Estimates for ideal, clean interfaces

Calculations on a film of LaCu2(10-10) on Ag3AsS4(010) with estimated r2SCAN+rVV10 (remark: this method failed a lab check: work of separation) yield a work of interfacial separation of 2.84 J m-2.

Calculations on a film of Hf(10-11) on NbRu(110) with estimated r2SCAN+rVV10 yield a work of interfacial separation of 4.68 J m-2.

With estimated r2SCAN+rVV10, we obtain for a film of PdGa(110) on TiO(20-1) a work of interfacial separation of 2.3 J m-2.

With estimated r2SCAN+rVV10, we obtain for a film of KO(010) on Na3OCl(110) a work of interfacial separation of 0.85 J m-2.

Calculations on a film of fcc Co(111) on LaNi2(111) with estimated r2SCAN+rVV10 yield a work of interfacial separation of 2.96 J m-2.

With estimated r2SCAN+rVV10, we obtain for a film of Al(100) on MgBr2(0001) (remark: this method failed a lab check: work of separation) a work of interfacial separation of 0.23 J m-2.

With estimated r2SCAN+rVV10, we obtain for the Cr(110)/TaSi2(10−11) interface (remark: this method has passed no lab check, and failed one on pairs that react) a work of separation (WoS) of 4.27 J m-2.

With estimated r2SCAN+rVV10, we obtain for P63/mmc Nb2AlC(0001) on Fm-3m Cs2TeBr6(100) (remark: this method failed a lab check: work of separation) a work of interfacial separation of 0.82 J m-2.

With estimated r2SCAN+rVV10, we obtain for a film of Fe(110) on CaCd2As2(10-11) (remark: this method failed a lab check: work of separation) a work of interfacial separation of 1.88 J m-2.

With estimated r2SCAN+rVV10, we obtain for a film of RuO2(100) on MgAg(111) a work of interfacial separation of 2.55 J m-2.

Calculations on a film of NaInS2(10-14) on AlP(100) with estimated r2SCAN+rVV10 yield a work of interfacial separation of 1.06 J m-2.

Calculations on a film of WP2(010) on PdAs2(100) with estimated r2SCAN+rVV10 yield a work of interfacial separation of 1.43 J m-2.